These calculated values have been blurred a little, so none is exact

HfO2 in Pca21, Fe migration by the interstitial mechanism, polar orthorhombic, charge 0, unpaired electrons: 2 / approximate r2SCAN / migration barrier (along [0 0 1]): 1.14 eV